Task: estimate the ML-r²SCAN result for a (001)-oriented Zr₃Pd₂In surface (P4/mmm).
Answer: workfunction 4.16 eV

Q: What does ML-r²SCAN give for a (116)-oriented HfCo₅Al₂ surface (I4/mmm)?
A: The workfunction is 4.44 eV.